Predictions of a model fitted to DFT for known or invented materials:

| Compound | Space group | System | Method | Ionization energy [eV] |
|---|---|---|---|---|
| Rb2AgAsSe4 | P-1 | (010) surface, from the bulk band edges | ML-HSE06 | 4.72 |